Estimated by a model fitted to DFT

surrogate HSE06 predicts that a nearest-neighbor pair of a beryllium interstitial and a Ti_Hf substitution in ferroelectric orthorhombic HfO2 (remark: shallow levels aren't counted) has a ε(-2/-4) referenced to the valence band edge of 5.77 eV.